# Approximate values from a learned model for possibly hypothetical materials

[ML-r²SCAN] Ti3NbGa2 (space group P4/mmm): interband ε2 (1.25 eV) = 33.7
[ML-r²SCAN] SrCa6Zn2 (space group #123): interband ε2 (1.25 eV) = 14.1
[ML-r²SCAN+rVV10] AuVTe4 (space group #10): interband ε2 (1.25 eV) = 17.9
[ML-r²SCAN] Y2NiGa3 (space group #25): interband ε2 (1.25 eV) = 22.8
[ML-r²SCAN] HfAl3GeRu2Rh (space group #20): interband ε2 (1.25 eV) = 22.5
[ML-r²SCAN] Sr2Al2Zn7Cu3Au2 (space group #119): interband ε2 (1.25 eV) = 30.8
[ML-r²SCAN] La3PdIn3Ge2 (space group #71): interband ε2 (1.25 eV) = 27.7
[ML-r²SCAN] Mg2MnCu (space group #123): interband ε2 (1.25 eV) = 27.4
[ML-r²SCAN+rVV10] Ba2Ca6LaY3S12 (space group P2/m): interband ε2 (1.25 eV) = 1.10
[ML-r²SCAN+rVV10] Nb3Zn2Co9Se12S4 (space group #148): interband ε2 (1.25 eV) = 12.9
[ML-r²SCAN+rVV10] ZrNbSe4 (space group #12): interband ε2 (1.25 eV) = 10.9
[ML-r²SCAN] Ba2SrScZn2Ag2 (space group #1): interband ε2 (1.25 eV) = 23.2